Neither calculated nor measured, every value below is a machine-learned model's estimate of what the named method would find. Some random noise has been added.

For a system consisting of a Sr–Ru defect pair (Sr_{Si}–Ru_{i}) in zinc-blende Si0.5Ge0.5 (F-43m, ordered mixed crystal), the surrogate HSE06 hybrid DFT binding energy E_b for neutral pair from neutral constituents (energy cost of separating the pair) is 2.3 eV.
Based on surrogate r2SCAN meta-GGA, the interface segregation energy for substitutional P on the Si site located at the Si(111)/NbAl3 boundary (remark: an idealized interface) is estimated at about -1.3 eV.
The table lists the surrogate HSE06 hybrid DFT binding energy E_b for neutral defects (isolated defects minus complex) for a defect pair of the Na interstitial and Re replacing B in cubic BAs (F-43m, #216) as 2.3 eV.
Using surrogate HSE06 hybrid DFT, we find that the total binding energy (energy released on assembling the neutral cluster from isolated neutral defects) for a complex of one vacancy and four Zn on adjoining lattice sites in diamond cubic Si (Fd-3m) is about 6.9 eV.
Going by surrogate r2SCAN meta-GGA, the interface segregation energy (referenced to the dopant inside the semiconductor, negative if the best interface site attracts it) for an interstitial W atom at the interface of Ti3Ga on Si(111) (remark: an idealized interface) should be -1.7 eV.
For the binding energy (positive if they attract) (between neutral defects) for the N–S complex (N_i–S_i) in diamond cubic silicon, the surrogate HSE06 hybrid DFT value is 1.35 eV.
Q: What is the surrogate r2SCAN meta-GGA best-site segregation energy for the Cr_i defect at the interface of Si(001) with an overlayer of Ti2Cu3 (relaxed from COD 1525232) (remark: an idealized interface)? A: -3.7 eV.
For a vacancy of O next to interstitial C in HfSiO4 (I41/amd), we find the surrogate HSE06 hybrid DFT pairing energy (neutral defects, positive = bound) to be about 5.66 eV.
The short answer is that the surrogate HSE06 hybrid DFT incremental interstitial binding energy for the Al interstitial added to the vacancy-dopant cluster Se3V in diamond cubic Si (remark: all defects neutral) is 1.8 eV.
